Surrogate-model predictions for possibly hypothetical materials (not first-principles results):

ML-r2SCAN meta-GGA gives La3Au4 (space group #87) a cohesive energy of 4.48 eV/atom.
ML-r2SCAN meta-GGA predicts that GaZrO3F (space group P4/m) has a density of 5.50 g/cm³.
ML-r2SCAN meta-GGA predicts that HfVP (space group #74) has a states at Fermi level of 0.475 per eV per atom.
ML-r2SCAN meta-GGA gives La2Ge2Zn3 (space group C2/m) an elastic constant (C11) of 128 GPa.
ML-r2SCAN+rVV10 predicts that a-Ge–Te–Se (48 at.% Ge, 27 at.% Te and 25 at.% Se) (remark: a learned potential made the glass) has a mean coordination of 3.0.
ML-r2SCAN shifted to the HSE06 gap gives Gd3ScO6 (space group R-3) a birefringence at 589 nm of 0.0142.
ML-r2SCAN+U gives Ge2IrRh4SO16 (space group #65) a hydrostatic bulk modulus of 248 GPa.
ML-r2SCAN meta-GGA gives Ba6Ga4Si8Pt3Au18 (space group #107) a lowest plasma frequency of 2.28 eV.